Estimates from a network trained on simulations (not simulated directly).

Q: What does ML-r2SCAN+rVV10 give for orthorhombic Zr$_{2}$SbSe$_{3}$ (No. 71)?
A: The reflectivity for light of wavelength 633 nm is 42.5 %.

Q: What does ML-r2SCAN meta-GGA give for hexagonal La$_{14}$Al$_{7}$Fe$_{3}$Ni$_{22}$ (No. 193)?
A: The reflectivity for light of wavelength 633 nm is 58.7 %.

Q: What does ML-r2SCAN meta-GGA give for Gd5Ge3O (P63/mcm)?
A: The reflectivity for light of wavelength 633 nm is 41.9 %.

Task: estimate the ML-r2SCAN meta-GGA result for tetragonal Ni$_{7}$AgSb$_{2}$As$_{2}$ (No. 139).
Answer: reflectivity for light of wavelength 633 nm 63.8 %